Estimates for ideal, clean interfaces

formula, method, remark, work of separation [J/m²]
Pt(111) (Fm-3m)/CoSi(100) (P213) junction, surrogate r2SCAN+rVV10, -, 3.8
Co(0001) (P63/mmc)/Nb3Pt(111) (Pm-3n) junction, surrogate r2SCAN+rVV10, -, 4
Fm-3m Pb(111) on Fd-3m LaNi2(111), surrogate r2SCAN+rVV10, -, 2
MgAl2O4(100) (Fd-3m)/ZnSnP2(100) (I-42d) junction, surrogate r2SCAN+rVV10, -, 1.2
I4/mcm Ba3SiO5(001) on R-3c NdAlO3(01-12), surrogate r2SCAN+rVV10, -, 2.3
TaB2(0001) (P6/mmm)/TmMg(100) (Pm-3m) junction, surrogate r2SCAN+rVV10, -, 4.3
TiGa3(112) (I4/mmm)/NaAlF4(010) (Cmcm) junction, surrogate r2SCAN+rVV10, this method failed a lab check: work of separation, 0.3
Ga2AsP(112) (P-4m2) [zincblende (110)]/HfSiO4(101) (I41/amd) junction, surrogate r2SCAN+rVV10, -, 0.6